Estimates, from a fitted model

For each compound: ML-estimated volume per atom [Å³ per atom]; ML-estimated bulk modulus [GPa]; ML-estimated thermal conductivity [W/(m K)]; ML-estimated shear modulus [GPa]; ML-estimated Debye temperature [K]
Ce3Cl3O6Sb2: 17.83 77 1.54 36.7 300
CoCu0.06In7.94Y2: 22.8 68 36.2 32.4 230
As4ErHO12: 12.72 68 3.47 34.9 380
CrO6W: 14.62 35.2 3.81 20.9 270
ZnGeCl6: 26.9 13.0 1.27 7.7 180
BrK5O3Sr: 24.4 30.0 1.47 15.2 270
HAlGe2O6: 11.07 72 5.4 51 510
Au3Cd3CeZn4: 18.79 90 23.6 33.5 210
CaGe4: 21.2 60 14.7 35.0 310
Cr4H4KNaO11: 10.60 71 2.64 40.6 480
Ba2NdO6Ta: 15.78 139 1.98 59 360
Sr2SbH4F13: 12.23 31.6 1.06 14.4 280
ZnH5C5INO4: 12.46 14.6 1.61 7.7 240
Cd5H2Si2: 18.18 52 10.9 20.6 210
InKSn: 34.4 23.0 1.93 14.4 180
Dy7Ir2Te2: 25.9 73 1.90 29.2 190